Machine-learning estimates, not calculations

[surrogate HSE] beta-Ga2O3, vacancy-vacancy pair (V_Ga–V_Ga) (remark: shallow levels aren't counted): transition level ε(5-/6-) measured from the VBM = 2.97 eV
[estimated HSE] α-Al2O3, K-Ge pair (K_Al–Ge_Al) (remark: shallow levels aren't counted): transition level ε(-/3-) measured from the VBM = 6.42 eV
[estimated HSE] alpha-quartz SiO2 (P3221), N on O's site next to Te on O's site (remark: shallow levels aren't counted): transition level ε(0/-) measured from the VBM = 4.11 eV
[ML-estimated HSE] hexagonal GaN, La-In pair (La_Ga–In_Ga) (remark: shallow levels aren't counted): transition level ε(+/0) measured from the VBM = 0.21 eV
[ML-predicted HSE] 4H-CSi (P6_3mc), N-Al pair (N_i–Al_Si) (remark: shallow levels aren't counted): transition level ε(-/2-) measured from the VBM = 2.65 eV
[estimated HSE] molybdenite (MoS2) (P6_3/mmc), Lu-As pair (Lu_Mo–As_Mo) (remark: shallow levels aren't counted): transition level ε(-/2-) measured from the VBM = 0.77 eV